Machine-learning estimates, not calculations

When a hexagonal C (0001)/LaGa2 (0001) junction is calculated with ML-estimated r2SCAN+rVV10, the work of separation is 1.46 J/m2.